- BaO(100) (Fm-3m) on top of InF3(01-12) (R-3c): ML-r2SCAN+rVV10 with HSE06 band edges valence-band offset (film minus the substrate) 5.75 eV
- Ba2ZnN2(001) (I4/mmm) on top of V2MoO8(010) (Cmm2): ML-r2SCAN+rVV10 with HSE06 band edges valence-band offset (film minus the substrate) 1.43 eV
- YCuS2(100) (Pnma) on top of KPrO2(0001) (R-3m): ML-r2SCAN+rVV10 with HSE06 band edges (remark: 4f levels left out) valence-band offset (film minus the substrate) -1.81 eV
- Ag2SiS3(10-1) (P2_1/c) on top of BN(100) (F-43m): ML-r2SCAN+rVV10 with HSE06 band edges valence-band offset (film minus the substrate) 0.57 eV
- ZnAl2S4(110) (Fd-3m) on top of LaAlO3(01-12) (R-3c), fit 3: ML-r2SCAN+rVV10 with HSE06 band edges valence-band offset (film minus the substrate) 0.39 eV
- C2/c SrGa4O7(100) on Pm-3m Ca3PN(110): ML-r2SCAN+rVV10 with HSE06 band edges valence-band offset (film minus the substrate) -3.41 eV
- F-43m ZnTe(100) on R-3m NaInSe2(10-14): ML-r2SCAN+rVV10 with HSE06 band edges valence-band offset (film minus the substrate) 1.38 eV
- NaCl(100) (Fm-3m) on top of Sr2ZnN2(001) (I4/mmm): ML-r2SCAN+rVV10 with HSE06 band edges valence-band offset (film minus the substrate) -4.08 eV